# Predictions of a model fitted to DFT for known or invented materials (not calculations)

Task: estimate the ML-r2SCAN+rVV10, against HSE06's band edges result for the arsenic interstitial in monoclinic Cu2HgSSiTe3 [Cm, monoclinic].
Answer: defect's deepest level, from the nearer band edge 0.27 eV

Task: estimate the ML-r2SCAN, against HSE06's band edges result for the sulfur interstitial in orthorhombic CaF2 [Pnma, orthorhombic].
Answer: defect's deepest level, from the nearer band edge 4.2 eV

Task: estimate the ML-r2SCAN, against HSE06's band edges result for the gold interstitial in orthorhombic Al2BeN4Si [Pmn21, orthorhombic].
Answer: defect's deepest level, from the nearer band edge 1.6 eV

Q: What does ML-r2SCAN+rVV10, against HSE06's band edges give for interstitial Ag in Sr2Ag2Se3 [C2/m]?
A: The defect's deepest level, from the nearer band edge is 0.26 eV.

Q: What does ML-r2SCAN, against HSE06's band edges give for P on Cr's site in Cr3Mo2W5Se12S18 [Amm2]?
A: The defect's deepest level, from the nearer band edge is 0.44 eV.

Q: What does ML-r2SCAN+rVV10, against HSE06's band edges give for an oxygen substitutional on fluorine in tetragonal AgFSSr [P4/nmm, tetragonal]?
A: The defect's deepest level, from the nearer band edge is 0.45 eV.

Q: What does ML-r2SCAN, against HSE06's band edges give for a sodium substitutional on magnesium in orthorhombic GeMg2O4 [Pnma, orthorhombic]?
A: The defect's deepest level, from the nearer band edge is 1.7 eV.

Q: What does ML-r2SCAN, against HSE06's band edges give for an oxygen vacancy defect in rhombohedral NaO2Sm [R-3m, rhombohedral] (remark: 4f levels left out)?
A: The defect's deepest level, from the nearer band edge is 2.0 eV.

Q: What does ML-r2SCAN+rVV10, against HSE06's band edges give for the hydrogen interstitial in tetragonal Be2InLiTe4 [I-42m, tetragonal]?
A: The defect's deepest level, from the nearer band edge is 0.9 eV.

Q: What does ML-r2SCAN, against HSE06's band edges give for interstitial F in Zn3CdTeSe3 [C2/c]?
A: The defect's deepest level, from the nearer band edge is 0.43 eV.

Task: estimate the ML-r2SCAN+rVV10, against HSE06's band edges result for a germanium substitutional on arsenic in cubic AsMgNa [F-43m, cubic].
Answer: defect's deepest level, from the nearer band edge 0.7 eV

Q: What does ML-r2SCAN, against HSE06's band edges give for a zirconium substitutional on tantalum in monoclinic LaO4Ta [P21/c, monoclinic]?
A: The defect's deepest level, from the nearer band edge is 1.0 eV.

Task: estimate the ML-r2SCAN+rVV10, against HSE06's band edges result for an antimony substitutional on sulfur in triclinic AgAl2In2Li3S10Zn2 [P1, triclinic].
Answer: defect's deepest level, from the nearer band edge 1.4 eV

Task: estimate the ML-r2SCAN+rVV10, against HSE06's band edges result for the boron interstitial in orthorhombic Cl2Sn [Pnma, orthorhombic].
Answer: defect's deepest level, from the nearer band edge 1.9 eV

Q: What does ML-r2SCAN, against HSE06's band edges give for a cobalt substitutional on tin in tetragonal ordered BaSn0.5Ge0.5As2 [I-4, tetragonal]?
A: The defect's deepest level, from the nearer band edge is 0.26 eV.

Task: estimate the ML-r2SCAN, against HSE06's band edges result for the nickel interstitial in hexagonal Ge3O8Zn2 [P63mc, hexagonal].
Answer: defect's deepest level, from the nearer band edge 1.4 eV

Task: estimate the ML-r2SCAN+rVV10, against HSE06's band edges result for the aluminum interstitial in monoclinic CdMg2Se3 [Cc, monoclinic].
Answer: defect's deepest level, from the nearer band edge 0.9 eV

Task: estimate the ML-r2SCAN, against HSE06's band edges result for the nickel interstitial in tetragonal AgAlHg2Te4 [I-42m, tetragonal].
Answer: defect's deepest level, from the nearer band edge 0.26 eV

Task: estimate the ML-r2SCAN+rVV10, against HSE06's band edges result for the hydrogen interstitial in monoclinic BaS3Sn2 [P21/m, monoclinic].
Answer: defect's deepest level, from the nearer band edge 0.8 eV

Task: estimate the ML-r2SCAN, against HSE06's band edges result for a silicon substitutional on nitrogen in monoclinic AlCaN3Ti [Cc, monoclinic].
Answer: defect's deepest level, from the nearer band edge 1.7 eV

Q: What does ML-r2SCAN+rVV10, against HSE06's band edges give for interstitial H in MgHg2Cd2Se5 [I-4m2]?
A: The defect's deepest level, from the nearer band edge is 0.12 eV.

Q: What does ML-r2SCAN, against HSE06's band edges give for a calcium substitutional on germanium in orthorhombic Cd2Cs4GePb [Amm2, orthorhombic]?
A: The defect's deepest level, from the nearer band edge is 0.24 eV.

Task: estimate the ML-r2SCAN, against HSE06's band edges result for the fluorine interstitial in hexagonal Mg2O8Sn3 [P63mc, hexagonal].
Answer: defect's deepest level, from the nearer band edge 1.6 eV

Q: What does ML-r2SCAN, against HSE06's band edges give for a palladium substitutional on scandium in cubic Gd3O6Sc [Ia-3, cubic]?
A: The defect's deepest level, from the nearer band edge is 2.3 eV.